{"formula": "Ba2MgB2O6", "sg": "Pbca", "xc": "ML-r2SCAN0", "static dielectric constant κ": 10}
{"formula": "amorphous As23Sb18S59", "xc": "an ML model of a learned potential", "ρ [g/cm^3]": 3.5}
{"formula": "P63/mmc LiNbO2(0001) on Pbca HfO2(010)", "xc": "ML-r2SCAN+rVV10 with HSE06 band edges", "valence band offset E_v(LiNbO2) − E_v(HfO2) [eV]": 5.0}
{"formula": "SrZr0.5Ti0.5O3/NaNbO3 on KTaO3(001)", "xc": "an ML model of a dielectric-dependent hybrid with spin–orbit coupling", "remark": "this method failed a lab check", "conduction band offset E_c(NaNbO3) − E_c(SrZr0.5Ti0.5O3) [eV]": -1.2}
{"formula": "P42/mnm MgF2(110) on R-3m KHoS2(10-11)", "xc": "ML-r2SCAN+rVV10 with HSE06 band edges", "remark": "4f levels left out", "valence band offset E_v(MgF2) − E_v(KHoS2) [eV]": -5.3}
{"formula": "PtTe5", "sg": "P2/m", "xc": "ML-r2SCAN meta-GGA", "room-temperature resistivity [micro-ohm cm]": 44}
{"formula": "Al2Cu2Te3S", "sg": "C2", "case": "Ca_Al", "xc": "ML-r2SCAN+rVV10 with HSE06 band edges", "remark": "further charges may be stable", "acceptor ionization energy (0/-1) [eV]": 0.1}
{"formula": "RhTe2/monolayer ZrNCl junction", "xc": "ML-r2SCAN+rVV10", "unrelaxed work of separation W_sep [J/m^2]": 0.2}
{"formula": "BiSnSe2Cl", "sg": "C2/m", "xc": "ML-HSE06 hybrid DFT", "predicted energy band gap [eV]": 1.0}
{"formula": "GaN(000-1) covered by Ir", "xc": "ML-r2SCAN meta-GGA", "specific interface energy γ_i [J/m^2]": 1.5}
{"formula": "P-31m Ta2N(10-10) on Fd-3m Co3O4(100)", "xc": "ML-r2SCAN+rVV10 with HSE06 band edges", "remark": "this method failed a lab check", "n-SBH [eV]": 1.3}
{"formula": "SnMnLiS4", "sg": "Imma", "xc": "ML-HSE06 hybrid DFT", "predicted energy band gap [eV]": 0.1}